Calculated results with some random noise added

## cubic Y₂O₃ in No. 206, interstitial Li (Liᵢ) diffusion, bixbyite, charge state +1
approximate DFT-r2SCAN results
energy barrier for three-dimensional migration: 0.76 eV

## B1 MgO, substitutional B impurity at the Mg site paired with a Mg vacancy (BMg–VMg)
approximate DFT-HSE06 results
remark: at or just beyond a band edge in HSE06
(−/3−) charge transition level above the VBM: 6.93 eV

## cubic BAs in No. 216, interstitial Ti (Tiᵢ) diffusion, zinc-blende, charge state 0, unpaired electrons: 2
approximate DFT-HSE06 results
energy barrier for three-dimensional migration: 3.02 eV

## beta-Ga₂O₃ in No. 12, substitutional Ge impurity at the Ga site paired with interstitial O (Ge_Ga–Oᵢ)
approximate DFT-HSE06 results
E_b (> 0 is attractive) for E_F at midgap: 0.06 eV

## β-Si₃N₄ in No. 176, substitutional C impurity at the N site paired with a substitutional P impurity at the Si site (CN–PSi)
approximate DFT-HSE06 results
E_b (> 0 is attractive) for E_F at the VBM: -0.28 eV

## wurtzite BeO, oxygen divacancy (VO–VO)
approximate DFT-HSE06 results
E_b (> 0 is attractive) for (V_O-V_O)⁰ formed from V_O⁰ + V_O⁰: -0.07 eV

## monoclinic HfO₂ in No. 14, substitutional Lu impurity at the Hf site paired with the Cu interstitial (Lu_Hf–Cuᵢ)
approximate DFT-HSE06 results
(2+/+) charge transition level above the VBM: 0.68 eV

## wurtzite AlN, substitutional Hf impurity at the Al site paired with a substitutional Hf impurity at the Al site (HfAl–HfAl)
approximate DFT-HSE06 results
E_b (> 0 is attractive) for (Hf_Al-Hf_Al)⁰ formed from Hf_Al⁰ + Hf_Al⁰: 1.41 eV

## m-ZrO₂, substitutional Ti impurity at the Zr site paired with a Zr vacancy (TiZr–VZr)
approximate DFT-HSE06 results
remark: some electrons of Ti_Zr–v_Zr(-5) may be the host's own; Ti_Zr–v_Zr(-5) may not be converged; Ti_Zr–v_Zr can rearrange into a lower defect
(4−/5−) charge transition level above the VBM: 4.59 eV

## 4H-SiC, substitutional Al impurity at the Si site paired with a Si vacancy (AlSi–VSi)
approximate DFT-HSE06 results
remark: Al_Si–v_Si(0) can rearrange into a lower defect; Al_Si–v_Si can rearrange into a lower defect; v_Si can rearrange into a lower defect
E_b (> 0 is attractive) for neutral defects: 0.27 eV

## zinc-blende CdTe in F-43m, Ag on Cd's site next to a vacancy of Cd
approximate DFT-HSE06 results
remark: Ag_Cd–v_Cd can rearrange into a lower defect
E_b (> 0 is attractive) for (Ag_Cd-V_Cd)⁰ formed from Ag_Cd⁰ + V_Cd⁰: 0.36 eV

## theta-Al₂O₃, substitutional Hf impurity at the Al site paired with a substitutional Hf impurity at the Al site (HfAl–HfAl)
approximate DFT-HSE06 results
(+/0) charge transition level above the VBM: 5.74 eV

## monoclinic InGaZnO₄ in No. 10, substitutional Sn impurity at the In site paired with interstitial O (Sn_In–Oᵢ), alloy in an ordered configuration
approximate DFT-HSE06 results
remark: Sn_In–O_i(-1) is lower with its parts further apart
E_b (> 0 is attractive) for (Sn_In-Oᵢ)⁻ formed from Sn_In⁺ + Oᵢ²⁻: 0.36 eV

## alpha-quartz SiO2 in P3221, Ge on Si's site next to N on O's site
approximate DFT-HSE06 results
(0/−) charge transition level above the VBM: 3.64 eV

## wurtzite GaN, substitutional Ge impurity at the Ga site paired with a substitutional Li impurity at the Ga site (GeGa–LiGa)
approximate DFT-HSE06 results
(0/−) charge transition level above the VBM: 1.14 eV

## A-La₂O₃, substitutional Ge impurity at the La site paired with interstitial O (Ge_La–Oᵢ)
approximate DFT-HSE06 results
E_b (> 0 is attractive) for (Ge_La-Oᵢ)⁺ formed from Ge_La⁺ + Oᵢ⁰: 0.31 eV